Machine-learning estimates for possibly hypothetical materials (not simulated directly).

At the ML-r²SCAN+rVV10 with HSE06 band edges level, the Sn2S3(001) [Pnma]/YOF(01-12) [R-3m] heterojunction, coincidence cell 2 shows a valence band offset (Sn2S3 relative to YOF) of 2.7 eV.

At the ML-r²SCAN+rVV10 with HSE06 band edges level, the PbS(100) [Fm-3m]/Cu2O(111) [Pn-3m] heterojunction shows a valence band offset (PbS relative to Cu2O) of 0.3 eV.

At the ML-r²SCAN+rVV10 with HSE06 band edges level, Amm2 BaTiO3(100) on P63mc CdSe(0001)A shows a valence band offset (BaTiO3 relative to CdSe) of -2.1 eV.

At the ML-r²SCAN+rVV10 with HSE06 band edges level, the Ga2O3(100) [C2/m]/BeSe(110) [F-43m] heterojunction shows a valence band offset (Ga2O3 relative to BeSe) of -2.5 eV.